Surrogate-model predictions

{"formula": "cubic YH2(110)/orthorhombic ZnGeN2(010) interface", "xc": "ML-r2SCAN+rVV10", "remark": "this method failed a lab check: work of separation", "work of separation per unit area [J/m2]": 2.1}